Surrogate-model predictions for possibly hypothetical materials (not first-principles results):

| Formula | Space group | Theory | Static dielectric constant κ |
|---|---|---|---|
| Gd2C2O7 | P-1 | ML-HSE06 | 12.4 |
| Ca3CoN3 | P63/m | ML-r2SCAN | 15.3 |